LaGaO3–La0.5Y0.5Sc0.5Lu0.5O3 heterointerface grown on PbZr0.5Ge0.5O3(001)
functional: an ML model of a dielectric-dependent hybrid+SOC
remark: this method failed a lab check
hole barrier from the first layer into the second: -0.27 eV

TiN (110) contact to monolayer ZrSe2
functional: ML-r2SCAN+rVV10 with HSE06 band edges
remark: this method failed a lab check
electron barrier: 0.21 eV

MnBeO2 [P41212]
functional: ML-r2SCAN+U
energy of formation: -2.44 eV/atom

Ni10Ga3In2La21 [P21/m]
functional: ML-DFT-r2SCAN
plasma frequency: 1.47 eV